These calculated values have been blurred a little, so none is exact

According to approximate DFT-HSE06, interstitial Al (Al_i) diffusion in zinc-blende ZnS in F-43m, no. 216 (1+ charge state) has a three-dimensional migration energy of 0.7 eV.
At the approximate DFT-r2SCAN level, interstitial Mg (Mg_i) diffusion in corundum Al2O3 in R-3c, no. 167 (2+ charge state) shows a three-dimensional migration energy of 3.07 eV.
At the approximate DFT-r2SCAN level, vacancy-assisted diffusion of substitutional W on Hf sites in polar orthorhombic HfO2 in Pca2_1, no. 29 (2- charge state) shows a migration barrier along [1 0 0] of 3.31 eV.
At the approximate DFT-r2SCAN level, Mn migration by the interstitial mechanism in HfZrO4 in Pc (ordered ferroelectric, charge 0, unpaired electrons: 1) (remark: If the spin changes on the way, to 3 unpaired electrons, the barrier in r2SCAN could be as low as 1.76 eV; If the spin changes on the way, to 3 unpaired electrons, the barrier in HSE06 could be as low as 1.50 eV) shows a migration barrier along [1 0 0] of 2.73 eV.
According to approximate DFT-HSE06, Br migration by the interstitial mechanism in GaSb in F-43m (zinc-blende, charge +1) (remark: The final single points moved r2SCAN's barrier by -0.14 eV, so it depends on the k-points, or on which electronic state a run finds) has a three-dimensional migration energy of 1.02 eV.
According to approximate DFT-r2SCAN, vacancy-assisted diffusion of substitutional Mg on Co sites in hcp Co in P6_3/mmc, no. 194 has a three-dimensional migration energy of 0.81 eV.
At the approximate DFT-HSE06 level, La migration by the interstitial mechanism in BN in F-43m (zinc-blende, charge +3) (remark: In r2SCAN a form with the displaced host atom further from the guest, or the host further rearranged, lies up to 1.0 eV below the lowest compact form) shows a three-dimensional migration energy of 4.02 eV.
At the approximate DFT-r2SCAN level, Pd migration by the vacancy mechanism in Ir in Fm-3m (fcc, on Ir's site, paired with a vacancy of Ir) shows a three-dimensional migration energy of 2.17 eV.
According to approximate DFT-HSE06, vacancy-assisted diffusion of substitutional N on O sites in rock-salt MgO in Fm-3m, no. 225 (1+ charge state) has a three-dimensional migration energy of 2.58 eV.
According to approximate DFT-HSE06, interstitial Ni (Ni_i) diffusion in bulk 2H-MoS2 in P6_3/mmc, no. 194 (neutral charge state) has a migration energy for two-dimensional diffusion in the (0 0 1) plane of 1.4 eV.
According to approximate DFT-r2SCAN, vacancy-assisted diffusion of substitutional Ru on Ti sites in hcp Ti in P6_3/mmc, no. 194 has a three-dimensional migration energy of 1.22 eV.
At the approximate DFT-HSE06 level, interstitial Br (Br_i) diffusion in zircon-type HfSiO4 in I4_1/amd, no. 141 (1- charge state) (remark: In r2SCAN a form with the displaced host atom further from the guest, or the host further rearranged, lies up to 1.1 eV below the lowest compact form) shows a migration barrier along [0 0 1] of 0.15 eV.
At the approximate DFT-r2SCAN level, vacancy-assisted diffusion of substitutional Al on Zn sites in wurtzite ZnO in P6_3mc, no. 186 (1- charge state) shows a migration energy for two-dimensional diffusion in the (0 0 1) plane of 1.56 eV.
At the approximate DFT-HSE06 level, interstitial B (B_i) diffusion in diamond-cubic C in Fd-3m, no. 227 (1+ charge state) shows a three-dimensional migration energy of 0.65 eV.
At the approximate DFT-HSE06 level, interstitial N (N_i) diffusion in α-quartz GeO2 in P3_121, no. 152 (3+ charge state) shows a migration barrier along [0 0 1] of 1.38 eV.
According to approximate DFT-HSE06, interstitial Ca (Ca_i) diffusion in zinc-blende ZnSe in F-43m, no. 216 (2+ charge state) has a three-dimensional migration energy of 1.49 eV.